{"formula": "tetragonal MgSiAs₂(001) contacted by tetragonal Pa(110)", "xc": "ML-r2SCAN+rVV10 with HSE06 band edges", "remark": "this method failed a lab check", "n-SBH [eV]": 0.7}
{"formula": "crystalline RuV gate electrode on a-ZrO₂", "xc": "ML-r2SCAN", "remark": "a learned potential made the glass", "work of separation with slabs frozen at the interface geometry [J/m²]": 3.3}
{"formula": "wurtzite-kesterite copper zinc silicon sulfide", "case": "substitutional P on the Si site", "xc": "ML-r2SCAN with HSE06 band edges", "remark": "further charges may be stable", "(0/1-) CTL above the VBM [eV]": 1.8}
{"formula": "largely disordered Zn₃V gate electrode on a-HfO₂, with 4.5 interfacial O atoms per nm²", "xc": "ML-r2SCAN", "remark": "a learned potential made the glass", "work of separation with slabs frozen at the interface geometry [J/m²]": 2.8}
{"formula": "La2TeS5", "sg": "Pbam", "xc": "ML-r2SCAN", "ε_inf": 11}
{"formula": "(100) Ag6 Nb6 Sc1 Si2 Sm3 surface", "sg": "Cm, No. 8", "xc": "ML-r2SCAN", "surface energy [J/m²]": 1.4}
{"formula": "As in Al at 900 K", "xc": "ML-r2SCAN", "ΔG_seg at grain boundaries [eV]": -0.5}
{"formula": "melt-quenched amorphous Zr₇₈P₁₅Si₇", "xc": "ML-r2SCAN", "remark": "a learned potential made the glass; the modulus is about 15% above a fully relaxed glass's", "Young's modulus of elasticity [GPa]": 106}
{"formula": "Cr3In5Fe2O15", "sg": "C2", "xc": "ML-r2SCAN+U", "effective mass of electrons [m0]": 10}
{"formula": "Co(0001)/scheelite-structured CaMoO₄(001) stack", "xc": "ML-r2SCAN+rVV10 with HSE06 band edges", "n-SBH [eV]": 0.7}
{"formula": "crystalline Zr₃Mo gate electrode on a-HfO₂, with 7 interfacial O atoms per nm²", "xc": "ML-r2SCAN", "remark": "a learned potential made the glass; this method failed a lab check", "gate electrode EWF [eV]": 3.5}
{"formula": "(001) Ca1 Mg1 Sr4 surface", "sg": "P4/mmm, No. 123", "xc": "ML-r2SCAN", "surface energy [J/m²]": 0.4}
{"formula": "RhAlZnTa", "sg": "P2/m", "xc": "ML-r2SCAN", "formation energy from the elements [eV atom⁻¹]": -0.5}
{"formula": "Ag2 H10 O4 Sn8", "sg": "P1̄, No. 2", "xc": "ML-r2SCAN+rVV10", "hole effective mass m_p* [m0]": 0.7}
{"formula": "Co1 Ta1 Ti4", "sg": "P4/mmm, No. 123", "xc": "ML-r2SCAN", "formation energy from the elements [eV atom⁻¹]": -0.1}
{"formula": "FrIn5Sn2Bi7", "sg": "Immm", "xc": "ML-r2SCAN+rVV10", "shear modulus G [GPa]": 10}
{"formula": "(001) Co4 Fe1 Ni7 surface", "sg": "P1̄, No. 2", "xc": "ML-r2SCAN", "r²SCAN ΔE_ads(H) [eV]": -0.6}
{"formula": "Ca(001)/rock salt-structured HfC(001) stack", "xc": "ML-r2SCAN+rVV10", "remark": "this method failed a lab check", "W_sep [J/m²]": 1.4}
{"formula": "(311) Pt2 Sc1 surface", "sg": "Fddd, No. 70", "xc": "ML-r2SCAN", "WF [eV]": 4.4}
{"formula": "glassy Nb₂O₅-Al₂O₃-Ta₂O₅ (42 mol% Al₂O₃ and 12 mol% Ta₂O₅, balance Nb₂O₅)", "xc": "ML-r2SCAN", "remark": "a learned potential made the glass", "static dielectric constant": 15}
{"formula": "Ni1 Sb2 Si2 Ta1", "sg": "P3̄m1, No. 164", "xc": "ML-r2SCAN", "formation energy from the elements [eV atom⁻¹]": -0.1}
{"formula": "Ga₂AsSb(110)/V₃Si interface", "xc": "ML-r2SCAN", "interfacial energy [J/m²]": 1.0}
{"formula": "indium monotelluride", "sg": "R3m, No. 160", "case": "substitutional I on the Te site", "xc": "ML-HSE06", "remark": "further charges may be stable", "(0/1-) CTL above the VBM [eV]": 0.9}
{"formula": "ZnNi3O4", "sg": "P-3m1", "xc": "ML-HSE06", "ε_inf": 4.8}
{"formula": "(202̄3) Al4 B4 Co6 Dy1 Ge2 surface", "sg": "P6̄m2, No. 187", "xc": "ML-r2SCAN", "surface energy [J/m²]": 2.0}
{"formula": "Eu2 Si1", "sg": "Pnma, No. 62", "xc": "ML-r2SCAN", "B_0 [GPa]": 32}
{"formula": "La2 Mn3 O9", "sg": "R3, No. 146", "xc": "ML-HSE06", "ε_inf": 6.9}
{"formula": "TlNiF3", "sg": "P63/mmc", "xc": "ML-r2SCAN+rVV10", "effective mass of electrons [m0]": 1.6}
{"formula": "glassy Te₆₄Y₃₆", "xc": "ML-r2SCAN+rVV10", "remark": "a learned potential made the glass", "density [g/cm³]": 5.4}
{"formula": "Pr1 Sb1 Te1", "sg": "P2/m, No. 10", "xc": "ML-r2SCAN+rVV10", "B_0 [GPa]": 58}
{"formula": "Ba2 Co4 O11 Tb2", "sg": "P2, No. 3", "case": "neutral vacancy on the O sublattice, oxygen chemical potential at its upper limit", "xc": "ML-r2SCAN", "defect formation energy [eV]": 1.7}
{"formula": "(201) Au6 Ho1 surface", "sg": "P4/nbm, No. 125", "xc": "ML-r2SCAN", "WF [eV]": 4.6}